ML estimates for real and hypothetical materials (not first-principles results).

Compound & Space group & System & Functional & Remark & Result \\
\hline
AgTaO$_{3}$/KTaO$_{3}$ heterojunction on SrTiO$_{3}$(001) & - & - & an ML model of a dielectric-dependent hybrid+SOC & this method failed a lab check & barrier height for holes going from the first layer to the second layer 0.80 eV \\
ZrW2 on c-BN(110) & - & - & ML-r2SCAN with HSE06 band edges & this method failed a lab check & n-type barrier height 3.19 eV \\
Zr$_{4}$InGa & P4/mcc & - & ML-DFT (r2SCAN) & - & Drude plasma frequency 3.34 eV \\
Li$_{8}$CuNi$_{3}$As$_{8}$ & Cmc2$_{1}$ & - & ML-r2SCAN+rVV10 & without LO-TO splitting & highest-frequency Γ mode without LO–TO splitting 389 cm-1 \\
Sr$_{0.5}$Pb$_{0.5}$Zr$_{0.75}$Ti$_{0.25}$O$_{3}$/NaTa$_{0.25}$Sb$_{0.75}$O$_{3}$ heterojunction on SrHfO$_{3}$(001) & - & - & an ML model of a dielectric-dependent hybrid+SOC & this method failed a lab check & barrier height for electrons going from the first layer to the second layer -1.53 eV \\
YGa/BAs(001) contact & - & - & ML-DFT (r2SCAN) & - & interface energy -0.33 J/m² \\
NiSO$_{3}$ & R$\bar{3}$ & - & ML-r2SCAN+U and HSE06 & - & ε$_{∞}$ 3.43 \\
PtSn/Si(110) contact, with Ge segregation & - & - & ML-r2SCAN with HSE06 band edges & this method failed a lab check & n-type barrier height 0.66 eV \\
La$_{2}$MnPt$_{9}$ & P4/mmm & - & ML-DFT (r2SCAN) & - & estimated energy gap 0.00 eV \\
Y$_{2}$GaAlO$_{6}$ & P2$_{1}$/c & - & ML-r2SCAN and HSE06 & - & ε$_{∞}$ 3.84 \\
Pd(001)/rock salt-type KCl(001) & - & - & ML-r2SCAN+rVV10 with HSE06 band edges & - & n-type barrier height 2.82 eV \\
Ba$_{2}$Sr$_{6}$Pt$_{3}$Rh$_{2}$Au & I$\bar{4}$m2 & - & ML-DFT (r2SCAN) & - & shear elastic modulus 19.0 GPa \\
GaAsP (P content 56.25%)/GaPSb (Sb content 31.25%) heterojunction on GaAs(001) & - & - & ML-HSE06+SOC & this method failed a lab check & barrier height for holes going from the first layer to the second layer -0.32 eV \\
C$_{11}$H$_{11}$NO$_{4}$ & P2$_{1}$ & - & ML-hybrid DFT (HSE06) & - & estimated energy gap 3.81 eV \\
K$_{2}$SiF$_{6}$(111) deposited on Ba$_{5}$Nb$_{4}$O$_{15}$(0001) & - & - & ML-r2SCAN+rVV10 & this method failed a lab check & separation work 0.51 J/m² \\
C$_{7}$H$_{8}$O$_{9}$BaS & P$\bar{1}$ & - & ML-r2SCAN+rVV10 & - & hole effective mass m$_{h}$* 8.9 m_e \\
Y3AlP4 & P-43m & Y migration by the interstitial mechanism, charge: 3, path: the easiest & ML-r2SCAN+rVV10 on a learned potential's paths & - & migration energy barrier 1.19 eV \\
Nd3InO7 & P-1 & (110) surface, from the bulk band edges & ML-DFT (r2SCAN) & 4f levels left out & VBM depth below vacuum 5.14 eV \\
Fe(110)/wurtzite-type BeO(11$\bar{2}$0) & - & - & ML-r2SCAN+rVV10 with HSE06 band edges & - & n-type barrier height 4.96 eV \\
LuCr$_{2}$Ag$_{4}$ & I4/mmm & (110) surface & ML-DFT (r2SCAN) & - & surface formation energy 1.25 J/m² \\
amorphous Sn66Si34 oxide & - & - & ML-DFT (r2SCAN) & a learned potential made the glass & low-frequency dielectric constant 10.3 \\
TiFe$_{9}$Ge$_{6}$Ru$_{3}$N & Cmme & - & ML-DFT (r2SCAN) & - & ρ(300 K) 95 μΩ·cm \\
V$_{3}$Ir/InGaP$_{2}$(001) contact & - & - & ML-r2SCAN with HSE06 band edges & this method failed a lab check & n-type barrier height 0.81 eV \\
a-Ge$_{52}$In$_{24}$S$_{15}$Te$_{9}$ & - & - & ML-r2SCAN with HSE06's shift & a learned potential made the glass; this method failed a lab check & estimated E$_{g}$ (Tauc) 0.31 eV \\
La$_{3}$Rh$_{7}$Ta$_{2}$ & R$\bar{3}$m & Rh–Ta antisite pair, charge: 0 & ML-DFT (r2SCAN) & - & site-exchange energy for two neighboring atoms 1.35 eV \\
α-silver orthovanadate & - & (31$\bar{2}$) surface & ML-DFT (r2SCAN) & - & surface formation energy 0.48 J/m² \\
NaAsSe$_{2}$ & C2/c & - & ML-DFT (r2SCAN) & without LO-TO splitting & highest-frequency Γ mode without LO–TO splitting 243 cm-1 \\
Y$_{2}$Mo$_{3}$O$_{12}$ (yttrium molybdate) & Pba2 & H interstitial defect & ML-r2SCAN with HSE06 band edges & further charges may be stable & donor level (+1/0) above E$_{v}$ 4.04 eV \\
Li$_{2}$Lu$_{3}$Ta$_{3}$O$_{13}$ & C222$_{1}$ & (011) surface & ML-DFT (r2SCAN) & - & VBM depth below vacuum 6.69 eV \\
V$_{2}$AlC(10$\bar{1}$0) deposited on AlAs(110) & - & - & ML-r2SCAN+rVV10 with HSE06 band edges & this method failed a lab check & n-type barrier height 0.70 eV \\
amorphous Si90Ca10 oxynitride with 22% N & - & - & ML-r2SCAN+rVV10 & a learned potential made the glass & material density 2.52 g/cm^3 \\
InAs/AlGaSb (Al content 87.5%) heterojunction on GaSb(110) & - & - & ML-HSE06+SOC & this method failed a lab check & barrier height for electrons going from the first layer to the second layer 1.42 eV \\